Estimated by a model fitted to DFT

Within ML-predicted HSE06, Na substituting for Zn immediately neighbouring the P_O substitutional defect in wurtzite ZnO is found to have a binding energy (positive if they attract) (Na_Zn(-1) + P_O(+3) → Na_Zn–P_O(+2)) of 2.25 eV.

Within estimated HSE06, Se substituting for N beside Sc replacing a Ga atom in wurtzite GaN is found to have a binding energy when E_F lies at the conduction band's bottom of -0.03 eV.

The first-neighbour pair formed by one F atom in place of a host S atom and a single N atom replacing S in bulk 2H-WS2 was studied in ML-predicted HSE06, where its association energy for F_S(+1) + N_S(-1) → F_S–N_S(0) equals 0.91 eV.

Within ML-HSE06, Ta on the Hf sublattice directly beside Na occupying one Hf site in monoclinic HfO2 is found to have a binding energy (positive if they attract) (between neutral defects) of 4.07 eV.

Within estimated HSE06, a nearest-neighbor pair of titanium on the silicon site and carbon substituting for silicon in 4H-SiC (space group P63mc) is found to have a neutral-state association energy of 0.07 eV.

Within ML-HSE06, B replacing a Si atom paired with a Si_i interstitial in α-quartz SiO2 (space group P3221) is found to have an energy gain upon B_Si(-1) + Si_i(0) → B_Si–Si_i(-1) of 1.26 eV.

Within estimated HSE06, a complex of bromine replacing an oxygen atom and zirconium substituting for aluminum in α-Al2O3 is found to have a binding energy (positive if they attract) (Fermi level at the valence band's top) of -0.58 eV.

Within estimated HSE06, tellurium replacing a germanium atom beside substitutional carbon on the germanium sublattice in diamond-cubic Ge is found to have a binding energy (positive if they attract) (C_Ge(0) + Te_Ge(+2) + 2 e⁻ → C_Ge–Te_Ge(0)) of 0.42 eV.

The Ga_O-K_i complex in monoclinic ZrO2 was studied in estimated HSE06, where its binding energy of the neutral pair equals 2.57 eV.

A complex of interstitial Cu and interstitial Mn in tetragonal GeO2 was studied in ML-predicted HSE06, where its stabilization energy of the pair in Cu_i(+2) + Mn_i(+2) → Cu_i–Mn_i(+4) equals -0.81 eV.

A silver atom occupying a zirconium site paired with carbon replacing a hafnium atom in Hf0.5Zr0.5O2 in hafnia's polar orthorhombic form, with Hf and Zr in alternate (001) planes was studied in ML-predicted HSE06, where its reaction energy gain for Ag_Zr(-1) + C_Hf(0) → Ag_Zr–C_Hf(-1) equals 1.25 eV.

Within surrogate HSE06, a Cl_i interstitial paired with interstitial F in zinc-blende GaAs is found to have a binding energy at E_F = mid-gap of 0.87 eV.

The Pt_Si-Cl_i complex in silicon was studied in ML-HSE06, where its charge-conserving binding energy for Pt_Si(-1) + Cl_i(0) → Pt_Si–Cl_i(-1) equals 1.37 eV.

Within ML-HSE06, the F_N-O_N pair in h-BN (space group P63/mmc) is found to have a neutral binding energy of 1.39 eV.

C in place of one O atom next to Na in place of one Si atom in HfSiO4 (space group I41/amd) was studied in ML-HSE06, where its binding energy (positive if they attract) (C_O(+6) + Na_Si(-1) → C_O–Na_Si(+5)) equals 6.92 eV.

Within ML-predicted HSE06, the first-neighbour pair formed by one Sn atom in place of a host C atom and In substituting for C in diamond is found to have an equilibrium binding energy at the valence band's top of 2.64 eV.

Mo occupying one Al site adjacent to S substituting for N in w-AlN was studied in ML-HSE06, where its binding energy in the neutral charge state equals 1.99 eV.

Within ML-HSE06, Li substituting for Ga in the first coordination shell of N substituting for P in zinc-blende GaP is found to have a complex binding energy, Li_Ga(0) + N_P(0) → Li_Ga–N_P(0) of 0.68 eV.

Within ML-HSE06, Fe on Si's site next to Mg on Si's site in β-Si3N4 is found to have a binding energy of the pair in charge state -4 of -1.99 eV.

The Co_i-N_i complex in CuAu-type InGaAs2 (an ordered alloy) was studied in ML-predicted HSE06, where its fixed-charge binding energy for Co_i(+1) + N_i(0) → Co_i–N_i(+1) equals 0.8 eV.

Within estimated HSE06, a nearest-neighbor pair of an extra, interstitial carbon atom and aluminum replacing a germanium atom in SiGe, ordered as zinc blende (the real alloy is random) is found to have an energy released by the reaction Al_Ge(-1) + C_i(0) → Al_Ge–C_i(-1) of 0.56 eV.

Substitutional Fe on the Si site with the Ge-on-Zr substitution as its nearest neighbour in zircon, ZrSiO4 was studied in ML-predicted HSE06, where its binding energy (positive if they attract) (between neutral defects) equals 0.45 eV.

Substitutional In on the Ga site next to one Cu atom in place of a host Ga atom in β-Ga2O3 was studied in surrogate HSE06, where its binding energy for Cu_Ga(+1) + In_Ga(0) + h⁺ → Cu_Ga–In_Ga(+2) equals -0.04 eV.

Within estimated HSE06, a nearest-neighbor pair of lithium replacing a gallium atom and lanthanum at a zinc site in InGaZnO4 (space group P2/m) (an ordered alloy) is found to have a stabilization energy of the pair in La_Zn(+1) + Li_Ga(0) → La_Zn–Li_Ga(+1) of 0.53 eV.